Values estimated by a neural network.

ML-HSE06+SOC run on ZnS/GaAs0.875P0.125 interface, strained to Al0.75Ga0.25As (001) (remark: this method failed a lab check) finished: electron barrier from the first layer into the second = -0.07 eV
ML-HSE06+SOC run on InAs/In0.6875Al0.3125As0.75Sb0.25 on AlAs0.1875Sb0.8125(001) (remark: this method failed a lab check) finished: electron barrier from the first layer into the second = 0.47 eV
ML-HSE06+SOC run on AlSb/In0.625Al0.375Sb interface, strained to GaSb (001) (remark: this method failed a lab check) finished: electron barrier from the first layer into the second = -0.19 eV
ML-HSE06+SOC run on Al0.25Ga0.75As/Al0.5Ga0.5As interface, strained to InP (001) (remark: this method failed a lab check) finished: electron barrier from the first layer into the second = 0.27 eV
ML-HSE06+SOC run on InAs0.75Sb0.25/In0.125Al0.875As0.375Sb0.625 interface, strained to AlSb (001) (remark: this method failed a lab check) finished: electron barrier from the first layer into the second = 1.17 eV
ML-HSE06+SOC run on In0.5625Ga0.4375As/In0.5Al0.5P interface, strained to InP (001) (remark: this method failed a lab check) finished: electron barrier from the first layer into the second = 0.64 eV
ML-HSE06+SOC run on Al0.5Ga0.5Sb/In0.5Al0.5P0.4375Sb0.5625 interface, strained to In0.375Ga0.625As (001) (remark: this method failed a lab check) finished: electron barrier from the first layer into the second = -0.04 eV
ML-HSE06+SOC run on InAs0.6875P0.25Sb0.0625/In0.25Al0.6875Ga0.0625As on In0.125Al0.875Sb(001) (remark: this method failed a lab check) finished: electron barrier from the first layer into the second = 0.70 eV
ML-HSE06+SOC run on Si0.03125Ge0.96875/Si0.5Ge0.5 on Si0.8125Ge0.1875(001) (remark: this method failed a lab check) finished: electron barrier from the first layer into the second = -0.19 eV
ML-HSE06+SOC run on In0.3125Al0.6875As0.3125P0.6875/InP interface, strained to ZnSe (110) (remark: this method failed a lab check) finished: electron barrier from the first layer into the second = -0.24 eV
ML-HSE06+SOC run on Cd0.5Mg0.5Se0.375Te0.625/MgS0.4375Te0.5625 interface, strained to In0.75Al0.25As (001) (remark: this method failed a lab check) finished: electron barrier from the first layer into the second = 0.60 eV
ML-HSE06+SOC run on GaAs0.75P0.25/GaAs0.875P0.125 interface, strained to GaP (001) (remark: this method failed a lab check) finished: electron barrier from the first layer into the second = -0.03 eV
ML-HSE06+SOC run on In0.875Al0.125P/GaSb interface, strained to In0.5625Ga0.4375Sb (110) (remark: this method failed a lab check) finished: electron barrier from the first layer into the second = 0.47 eV
ML-HSE06+SOC run on Ge0.875Sn0.125/Al0.125Ga0.875As0.5P0.5 on GaAs(001) (remark: this method failed a lab check) finished: electron barrier from the first layer into the second = 0.32 eV
ML-HSE06+SOC run on In0.75Al0.25P/InAs0.375P0.625 interface, strained to Si0.21875Ge0.78125 (001) (remark: this method failed a lab check) finished: electron barrier from the first layer into the second = -0.50 eV
ML-HSE06+SOC run on In0.0625Al0.0625Ga0.875P/GaAs0.125P0.875 interface, strained to MgSe (110) (remark: this method failed a lab check) finished: electron barrier from the first layer into the second = 0.00 eV